Surrogate-model predictions

Crystal & Theory & Remark & Work of separation [J/m²] \\
\hline
orthorhombic NdGaO₃(110)/cubic LiBr(110) & surrogate r²SCAN+rVV10 & - & 0.86 \\
P6/mmm NbB2(0001) on P63/mcm Ti5Si3(10-10) & surrogate r²SCAN+rVV10 & - & 5.23 \\
cubic TaIr₃(100)/cubic ZnS(110) & surrogate r²SCAN+rVV10 & this method failed a lab check: work of separation & 2.36 \\
cubic PdCu₃(100)/cubic DyH₂(111) & surrogate r²SCAN+rVV10 & - & 2.47 \\
cubic TiRu(100)/tetragonal TaTe₄(100) & surrogate r²SCAN+rVV10 & - & 2.46 \\
P-3m1 TiTe2(0001) on C2/m Y2Si2O7(110) & surrogate r²SCAN+rVV10 & this method failed a lab check: work of separation & 0.37 \\
Pm-3m PaIr3(110) on P63/mmc Cd(10-11) & surrogate r²SCAN+rVV10 & - & 3.21 \\
Fm-3m ZrC(100) on Cmcm HfSi2(010) & surrogate r²SCAN+rVV10 & - & 2.83 \\
hexagonal CdSe(0001)A/hexagonal BN(0001) & surrogate r²SCAN+rVV10 & - & 0.21 \\
P21/c MoO2(010) on I4/mcm Ta2Ni(211) & surrogate r²SCAN+rVV10 & - & 3.56 \\
cubic LiZn(111)/cubic Cs₂GeF₆(111) & surrogate r²SCAN+rVV10 & this method failed a lab check: work of separation & 0.45 \\
tetragonal MoB(001)/trigonal MgCl₂(0001) & surrogate r²SCAN+rVV10 & this method failed a lab check: work of separation & 0.31 \\
monoclinic Pd₇Se₂(101̄)/cubic LaNi₂(110) & surrogate r²SCAN+rVV10 & - & 3.29 \\
I41/a ZrGeO4(112) on Fm-3m Rb2PtCl6(111) & surrogate r²SCAN+rVV10 & - & 0.39 \\
Fd-3m LaRh2(100) on Pm-3m TbHg(110) & surrogate r²SCAN+rVV10 & - & 2.9 \\
Fm-3m NbC(100) on Pnma MgB4(101) & surrogate r²SCAN+rVV10 & this method failed a lab check: work of separation & 2.19 \\
R-3m Y2C(0001) on I4/mmm TiGa3(001) & surrogate r²SCAN+rVV10 & - & 2.73 \\
cubic ZrN(100)/cubic TmIn₃(100) & surrogate r²SCAN+rVV10 & - & 2.2 \\
orthorhombic Ru₂Si(010)/hexagonal V₂AlC(101̄0) & surrogate r²SCAN+rVV10 & - & 2.81 \\
P213 PdGa(111) on R-3m BaSiF6(11-20) & surrogate r²SCAN+rVV10 & this method failed a lab check: work of separation & 0.32 \\
Be(0001) on Ni2Si(210) (Co2Si structure) & surrogate r²SCAN+rVV10 & this method has passed no lab check, and failed one on pairs that react & 3.78 \\
tetragonal PdHg(110)/cubic TiTc(100) & surrogate r²SCAN+rVV10 & - & 2.8 \\
cubic Au(100)/trigonal BaMg₂Sb₂(0001) & surrogate r²SCAN+rVV10 & this method failed a lab check: work of separation & 1.53 \\
orthorhombic HfSi(001)/orthorhombic ZrPtGe(001) & surrogate r²SCAN+rVV10 & - & 3.35 \\